Calculated results with some random noise added

Ge_Al–F_O in α-Al2O3 was studied in approximate HSE06 hybrid DFT (remark: some electrons of F_O–Ge_Al(-4) may be the host's own; some electrons of Ge_Al(-3) may be the host's own), where its complex binding energy for F_O^-1 + Ge_Al^-3 → (F_O-Ge_Al)^-4 (positive means attraction) equals 2.46 eV.
Sn_Hf–N_O in monoclinic HfO2 (P21/c, no. 14) was studied in approximate HSE06 hybrid DFT, where its complex binding energy for N_O^+2 + Sn_Hf^0 → (N_O-Sn_Hf)^+2 (positive means attraction) equals 0.13 eV.
F migration by the vacancy mechanism in ZrO2 (P21/c) (monoclinic, on O's site, paired with a vacancy of O, charge +3) was studied in approximate r2SCAN meta-GGA (remark: The guest and the vacancy have formal charges of one sign, so they may repel, and be kept together only by the definition), where its migration barrier within the (1 0 0) plane equals 1.6 eV.
O_N–Li_Al in wurtzite AlN (P63mc, no. 186) was studied in approximate HSE06 hybrid DFT, where its (0/+1) CTL above the VBM equals 0.81 eV.
Within approximate HSE06 hybrid DFT, Mn_Ga–B_Ga in wurtzite GaN (P63mc, no. 186) is found to have a complex binding energy for B_Ga^0 + Mn_Ga^+1 → (B_Ga-Mn_Ga)^+1 (positive means attraction) of 0.61 eV.
Va_O–S_O in low quartz (SiO2) was studied in approximate HSE06 hybrid DFT (remark: S_O–v_O(-2) has rearranged away from the named sites; the host may rearrange around S_O–v_O(-2)), where its complex binding energy for S_O^0 + Va_O^-1 + e⁻ → (S_O-Va_O)^-2 (positive means attraction) equals 0.11 eV.
Within approximate HSE06 hybrid DFT, H_i–Al_Ti in antiferrodistortive TiSrO3 (remark: sensitive to the host's soft mode; the perfect host can distort, which the reference lacks) is found to have a complex binding energy for Al_Ti^0 + H_i^+1 → (Al_Ti-H_i)^+1 (positive means attraction) of -0.1 eV.
Within approximate r2SCAN meta-GGA, the zinc–vacancy pair moving on the gallium sublattice in zinc-blende GaAs (net charge -4) (remark: The guest and the vacancy have formal charges of one sign, so they may repel, and be kept together only by the definition) is found to have a migration barrier in all three dimensions of 2.26 eV.
Within approximate HSE06 hybrid DFT, Al on Hf's site next to W on Hf's site in HfZrO4 (Pc) (an ordered alloy) is found to have a (−2/−1) CTL above the VBM of 4.27 eV.
Within approximate HSE06 hybrid DFT, F on O's site next to interstitial O in β-Ga2O3 (C2/m) (remark: the host may rearrange around F_O–O_i(+1); F_O–O_i(-1) has rearranged away from the named sites) is found to have a (−1/+1) CTL above the VBM of 2.64 eV.
Within approximate HSE06 hybrid DFT, S_C–N_C in 4H-SiC is found to have a complex binding energy for N_C^+1 + S_C^+2 → (N_C-S_C)^+3 (positive means attraction) of -0.87 eV.